Surrogate-model predictions

Ga2O3, As substituting Ga and migrating via a Ga vacancy, q = -1, β-phase
functional: ML-estimated HSE06
kinetic barrier to long-range diffusion: 3.23 eV

rutile (TiO2), F on O's site next to interstitial C
functional: ML-estimated HSE06
remark: shallow levels aren't counted
E(0/-1) − E_VBM: 2.98 eV

beta-Si3N4, C_Si-Nb_Si pair
functional: ML-predicted HSE06
remark: shallow levels aren't counted
energy of the -1/-2 transition below the conduction band bottom: 1.74 eV

c-Si, interstitial Li atom directly beside B at a site normally held by Si
functional: ML-estimated HSE06
Fermi-level-dependent binding energy at the conduction band's bottom: 0.34 eV